This document contains no calculations or measurements, only machine-learned estimates of what each named method would give. Some random noise has been added.

The estimated r2SCAN number for the dopant segregation energy of C at an interstitial site at the interface between Er5Si3 and Si(111) (remark: an idealized interface) is -3.36 eV.
The value we adopt for the estimated r2SCAN minimum segregation energy (interface minus semiconductor interior, at the most favourable site) of an interface between SrSi and Ge(001) containing an interstitial O atom (remark: an idealized interface) is about -2.9 eV.
The interfacial segregation energy for a substitutional As atom in the interfacial region of Sb (arsenic type)/Ge(110) (remark: an idealized interface), according to estimated r2SCAN, is -0.72 eV.
The interface segregation energy obtained with estimated r2SCAN for Te occupying one Si site where Pd2Ge (Fe2P type) meets SiGe(001) (remark: an idealized interface) is -1.58 eV.
For the V(110)/PbF2(111) (fluorite structure) interface with 11.1 O atoms per square nanometre (remark: not checked against measurements), estimated r2SCAN gives the work of separation (relaxed, with the impurity staying on whichever surface gives the lower energy) as 0.7 J/m2.
If estimated HSE06 is used for the nearest-neighbour configuration of an extra H atom between lattice sites and the Nb interstitial in SiGe (F-43m), the resulting pairing energy (isolated neutral defects minus neutral pair, positive if bound) is about 1.5 eV.
This section concerns an extra S atom between lattice sites placed at the Ti5Si3-on-Ge(001) interface (remark: an idealized interface), whose segregation energy (negative when the best interface site is more stable than a site inside the semiconductor) in estimated r2SCAN is about -2.0 eV.
The estimated r2SCAN value of the interface segregation energy (referenced to the dopant inside the semiconductor, negative if the best interface site attracts it) for Er3Si5 on Si(110) with Zn occupying one Si site at the interface (remark: an idealized interface) is about -1.7 eV.
The estimated r2SCAN number for the bulk-to-interface segregation energy of the W (bcc)/SiGe(001) interface with the Nb interstitial (remark: an idealized interface) is -2.93 eV.
For the neutral-interstitial binding energy of a vacancy decorated with four In on adjacent substitutional sites in Ge (Fd-3m) with one Cr atom in an interstitial position attached, estimated HSE06 yields 2.0 eV.
Within estimated HSE06, the total binding energy (fully separated minus clustered, neutral charge states throughout) for the CSe2V complex in Ge (Fd-3m) comes to 4.7 eV.
According to estimated r2SCAN, the segregation energy per atom (most stable interface position minus a position inside the semiconductor) for an extra Cr atom between lattice sites at the plane of contact between Sb (arsenic type) and Si(001) (remark: an idealized interface) equals -0.4 eV.
Checked the estimated HSE06 pairing energy (isolated neutral defects minus neutral pair, positive if bound) for the Cl interstitial and Bi occupying one C site in adjacent positions in the C (Fd-3m) lattice and got 4.1 eV.
The defect binding energy (pair and separate parts all uncharged, positive means bound) obtained with estimated HSE06 for Ru occupying one Al site as a nearest neighbour of the Be_Al substitutional defect in α-Al2O3 is 0.8 eV.
What does estimated HSE06 give for the neutral-pair binding energy (positive when the pair is more stable than its separate neutral parts) of a complex of the V_Zr defect and the Se_O substitutional defect at nearest-neighbour separation in HfZrO4 (Pc)? 5.9 eV.
